ML-r2SCAN gives AcLa7P4S12O6 in P1 a bulk modulus B of 58 GPa.
ML-r2SCAN gives Cu2Fe2ZnY2Ge3 in Amm2, orthorhombic a bulk modulus B of 105 GPa.